Estimates, from a fitted model

For each compound: ML-estimated polycrystalline Poisson's ratio; ML-estimated atomic volume [Å³]; ML-estimated hardness [gigapascals]; ML-estimated Debye temperature θ_D [kelvins]; ML-estimated polycrystalline bulk modulus [GPa]
ClF₅ = 0.28, 14.99, 0.70, 184, 8.1
Ba₀.₉₂Ni₄Sb₄.₉₇Sn₇.₀₃ = 0.27, 22.9, 4.77, 264, 84
Ag2Te0.8S0.2 = 0.39, 22.1, 0.380, 145, 60
LaVW = 0.32, 21.3, 3.48, 187, 79
Cs₄NdTe₂Cl₁₅ = 0.28, 32.6, 0.83, 139, 13.5
K₃Fe₃H₈O₁₀ = 0.30, 11.26, 2.49, 372, 41.6
LaFeNi = 0.37, 18.51, 3.58, 197, 75
Ba6Ca2SiIr2O14 = 0.30, 15.24, 7.7, 323, 104
CsGaMo2O8 = 0.26, 18.23, 4.11, 260, 26.9
Ti3Si0.3Ge0.7C2 = 0.20, 12.18, 3.06, 730, 178
NbAl2 = 0.23, 16.07, 7.4, 526, 141
Zr₀.₆₁Ni₂Sn₂.₃₉ = 0.31, 17.66, 5.5, 306, 122
CuCdInS3 = 0.35, 22.4, 2.33, 241, 64
V₆H₄C₇N₃ = 0.24, 8.06, 14.6, 777, 193
AgTi₂(PO₄)₃ = 0.32, 12.73, 8.1, 520, 107
CaFe3 = 0.28, 16.41, 3.60, 333, 76
Ti₃Si₀.₆₈Ge₀.₃₂C₂ = 0.20, 12.06, 3.52, 750, 175
Ti₂Zr₃C₂Br₃ = 0.23, 18.02, 5.4, 310, 61
H₅C₃.₆Na₀.₄IN₂O = 0.30, 13.04, 1.23, 225, 10.7
tetragonal Co₂Cu (I4/mcm) = 0.32, 11.37, 2.12, 408, 162
Na₃FeBr₆ = 0.31, 28.6, 0.78, 163, 17.7
Sn₂Ti₃Si = 0.25, 18.13, 7.5, 409, 119
PTm = 0.21, 21.8, 6.8, 345, 99
HHf4CN4 = 0.25, 11.39, 22.3, 458, 232